Machine-learning estimates, not calculations

Task: estimate the ML-estimated HSE06 result for the C_N-Zr_Si complex in beta-Si3N4.
Answer: pair binding energy (C_N(-1) + Zr_Si(0) → C_N–Zr_Si(-1)) -0.25 eV

Task: estimate the ML-estimated HSE06 result for a Cl_i interstitial beside a N atom occupying a C site in β-SiC.
Answer: binding energy associated with N_C(+1) + Cl_i(-1) → N_C–Cl_i(0) 1.12 eV

Task: estimate the estimated HSE06 result for Nb on the Hf sublattice next to a single Li interstitial in monoclinic HfO2.
Answer: binding energy (positive if they attract) (between neutral defects) 1.45 eV

Q: What does ML-predicted HSE06 give for Sb at a site normally held by Si directly beside In occupying one Ge site in zinc-blende SiGe (an ordered alloy)?
A: The pair binding energy for a Fermi level at the valence band's top is 0.5 eV.

Q: What does estimated HSE06 give for a Ca_Ga substitution paired with Na replacing a Ga atom in wurtzite GaN?
A: The fixed-charge binding energy (q = +1) is 1.01 eV.

Task: estimate the ML-predicted HSE06 result for Se substituting for F next to Y on the Ca site in cubic CaF2.
Answer: binding energy (positive if they attract) (Se_F(+2) + Y_Ca(+1) → Se_F–Y_Ca(+3)) -0.75 eV

Q: What does ML-estimated HSE06 give for an O_i interstitial beside a nitrogen atom at an interstitial site in monoclinic Ga2O3?
A: The binding energy, neutral complex from neutral partners is 0.65 eV.

Q: What does surrogate HSE06 give for the nearest-neighbour pair of a vacancy on the Zn sublattice and the Be_Zn substitutional defect in zinc-blende ZnSe?
A: The binding energy (positive if they attract) (Be_Zn(0) + v_Zn(0) → Be_Zn–v_Zn(0)) is 0.2 eV.

Q: What does estimated HSE06 give for Si in place of one Te atom next to a Zr atom occupying a Cd site in zinc-blende CdTe?
A: The binding energy evaluated at mid-gap is 1.52 eV.

Task: estimate the ML-HSE06 result for arsenic on the gallium site paired with a fluorine interstitial in ZB GaAs.
Answer: binding energy (positive if they attract) (Fermi level at mid-gap) 0.69 eV

Task: estimate the surrogate HSE06 result for the P-on-La substitution immediately neighbouring a single Mn atom replacing La in rhombohedral LaAlO3.
Answer: stabilization energy of the pair in Mn_La(-2) + P_La(-2) → Mn_La–P_La(-4) 0.59 eV

Q: What does surrogate HSE06 give for a nearest-neighbor pair of an extra, interstitial Na atom and a Li interstitial in diamond cubic Si (Fd-3m)?
A: The defect-pair binding energy for Li_i(+1) + Na_i(+1) + 2 e⁻ → Li_i–Na_i(0) is 0 eV.